Surrogate-model predictions

surrogate DFT-HSE06 run on zinc-blende GaSb (F-43m), Al on Ga's site next to Te on Sb's site finished: Eb (Fermi level in the middle of the gap, positive = bound) = 0.06 eV
ML-DFT-HSE06 run on zircon-type HfSiO₄, Mo_Si-P_Hf associate (remark: shallow levels aren't counted) finished: trap depth Ec − Et (+1/-1) = 2.9 eV
ML-DFT-HSE06 run on anatase TiO₂, Nb_Ti-P_Ti associate (remark: shallow levels aren't counted) finished: trap depth Ec − Et (+2/0) = 0.09 eV
surrogate DFT-HSE06 run on β-Si₃N₄, As_N-Si_N associate (remark: shallow levels aren't counted) finished: trap level Et − Ev (-2/-3) = 5.68 eV
ML-predicted DFT-HSE06 run on bulk 2H-WS₂, silicon hopping between interstitial positions, neutral finished: migration barrier = 0.85 eV
ML-estimated DFT-HSE06 run on diamond cubic Si, Ti_Si-Cuᵢ associate (remark: shallow levels aren't counted) finished: trap level Et − Ev (+1/0) = 1.01 eV
estimated DFT-HSE06 run on bixbyite Sc₂O₃, Cl_O-Nᵢ associate (remark: shallow levels aren't counted) finished: trap level Et − Ev (0/-1) = 3.86 eV
ML-estimated DFT-HSE06 run on monoclinic HfO₂, Na_Hf-Y_Hf associate finished: Eb (Na_Hf⁻³ + Y_Hf⁻¹ ⇌ (Na_Hf-Y_Hf)⁻⁴, positive = bound) = -0.56 eV